Machine-learning estimates, not calculations

{"compound": "wurtzite GaN", "system": "Sb on Ga's site next to interstitial Be", "method": "ML-HSE06", "E_B (neutral) [eV]": -0.16}
{"compound": "monoclinic HfO2", "system": "Cd on Hf's site next to interstitial Ni", "method": "estimated HSE06", "neutral complex dissociation energy [eV]": 4.97}
{"compound": "c-Si", "system": "nearest-neighbour configuration of Ni at an interstitial site and a single C interstitial", "method": "ML-predicted HSE06", "binding energy in the neutral charge state [eV]": 0.88}